Estimated by a model fitted to DFT

zinc-blende ZnSe (F-43m), Ti diffusing interstitially, neutral charge state by estimated hybrid DFT (HSE06) → migration barrier 1.17 eV
HfO2 (Pca21), Te migration by the interstitial mechanism, polar orthorhombic, charge 0 by estimated DFT (r2SCAN) → migration barrier 1.23 eV
BeO (P63mc), Ti migration by the interstitial mechanism, wurtzite, charge +4 by surrogate DFT (r2SCAN) → migration barrier 2.46 eV
bulk 2H-WSe2 (P6_3/mmc), Ta diffusing interstitially, 1+ charge state by surrogate DFT (r2SCAN) → migration barrier 1.63 eV
rock-salt TaC (Fm-3m), F diffusing interstitially by surrogate DFT (r2SCAN) → migration barrier 1.23 eV
monoclinic ZrO2 (P2_1/c), N diffusing interstitially, 1+ charge state by surrogate DFT (r2SCAN) → migration barrier 2.36 eV
GeO2 (P42/mnm), S migration by the interstitial mechanism, rutile, charge 0 by surrogate DFT (r2SCAN) → migration barrier 0.91 eV
garnet Y3Al5O12 (Ia-3d), Sn diffusing interstitially, 2+ charge state by ML-hybrid DFT (HSE06) → migration barrier 0.94 eV
anatase TiO2 (I4_1/amd), Co diffusing interstitially, neutral charge state by ML-hybrid DFT (HSE06) → migration barrier 0.8 eV
bixbyite Y2O3 (Ia-3), migration of the P(O)–Vac(O) pair, 1+ charge state by ML-predicted hybrid DFT (HSE06) → migration barrier 1.93 eV
diamond-cubic Si (Fd-3m), C diffusing interstitially, 2+ charge state by ML-predicted DFT (r2SCAN) → migration barrier 0.79 eV
3C-SiC (F-43m), As diffusing interstitially, neutral charge state by ML-predicted DFT (r2SCAN) → migration barrier 1.73 eV
YF3 (Pnma), B migration by the interstitial mechanism, orthorhombic, charge +3 by estimated hybrid DFT (HSE06) → migration barrier 1.12 eV
hexagonal La2O3 (P-3m1), Pt diffusing interstitially, 1+ charge state by surrogate DFT (r2SCAN) → migration barrier 1.15 eV
wurtzite ZnO (P6_3mc), H diffusing interstitially, 1- charge state by ML-predicted DFT (r2SCAN) → migration barrier 1.05 eV
zinc-blende GaAs (F-43m), Bi diffusing interstitially, 1+ charge state by estimated DFT (r2SCAN) → migration barrier 1.03 eV
θ-Al2O3 (C2/m), migration of the Cu(Al)–Vac(Al) pair, 4- charge state by ML-estimated hybrid DFT (HSE06) → migration barrier 2.34 eV
C54 TiSi2 (Fddd), migration of the Hf(Si)–Vac(Si) pair by surrogate DFT (r2SCAN) → migration barrier 1.62 eV
zinc-blende ZnTe (F-43m), Ga diffusing interstitially, 1+ charge state by surrogate hybrid DFT (HSE06) → migration barrier 0.93 eV
zircon-type HfSiO4 (I4_1/amd), Y diffusing interstitially, 3+ charge state by ML-estimated DFT (r2SCAN) → migration barrier 1.05 eV
bixbyite In2O3 (Ia-3), C diffusing interstitially, 2+ charge state by surrogate hybrid DFT (HSE06) → migration barrier 1.65 eV
TiN (Fm-3m), Sr migration by the vacancy mechanism, rock-salt, on Ti's site, paired with a vacancy of Ti by ML-estimated DFT (r2SCAN) → migration barrier 4.01 eV
zinc-blende CdTe (F-43m), Sc diffusing interstitially, 3+ charge state by ML-estimated DFT (r2SCAN) → migration barrier 1.03 eV
zinc-blende BN (F-43m), Sr diffusing interstitially, 2+ charge state by estimated DFT (r2SCAN) → migration barrier 2.09 eV